Machine-learning estimates for possibly hypothetical materials (not simulated directly):

a PtTe contact to PtSe$_2$ monolayer was studied in ML-r2SCAN+rVV10 with HSE06 band edges (remark: this method failed a lab check), where its Schottky barrier height for electrons equals 0.84 eV.

Na(110) bonded to GaN(11$\bar{2}$0) was studied in ML-r2SCAN+rVV10 (remark: this method failed a lab check), where its interfacial cleavage energy equals 0.95 J/m².

Within ML-r²SCAN, Tm$_4$O$_5$ (P2, #3) (remark: 4f levels left out) is found to have an estimated VBM–CBM gap of 0.33 eV.

Substitutional N in C (Fd$\bar{3}$m, #227) was studied in ML-r2SCAN with HSE06 band edges (remark: further charges may be stable), where its donor level (0/+1) above E$_v$ equals 3.33 eV.

ScSn$_2$/c-BN(110) was studied in ML-r2SCAN with HSE06 band edges (remark: this method failed a lab check), where its Schottky barrier height for electrons equals 2.49 eV.

Within ML-r2SCAN with HSE06 band edges, interstitial Ca in Ca2HfO4 (P4122) (in the growth that favours it most) (remark: further charges may be stable) is found to have a formation energy with the Fermi level at midgap of -0.54 eV.

La(111) bonded to LaAlO$_3$(11$\bar{2}$0) was studied in ML-r2SCAN+rVV10 with HSE06 band edges, where its Schottky barrier height for electrons equals 0.92 eV.

Interstitial Li (Li$_\text{i}$) diffusion in CsLiMo$_3$O$_{10}$ (Pnma, #62) (ion charge: 1, path: the easiest) was studied in ML-r2SCAN on a learned potential's paths, where its E$_{mig}$ equals 0.52 eV.

Within ML-r²SCAN, Ca$_4$LaZr$_2$WSe$_{12}$ (P$\bar{3}$m1, #164) is found to have an intrinsic resistivity at 300 K of 161 μΩ cm.

Within ML-r²SCAN, Mg$_4$TaN$_4$ (P4/mbm, #127) is found to have an average linear thermal expansion coefficient at 300 K of 8.6 10⁻⁶/K.

AcAsS (P4mm) was studied in ML-r²SCAN (remark: without LO-TO splitting), where its top zone-centre optical mode equals 240 cm^-1.

Within ML-r²SCAN, amorphous tungsten-copper (68 at.% W and 32 at.% Cu) (remark: a learned potential made the glass) is found to have a mass density of 16.18 g/cm^3.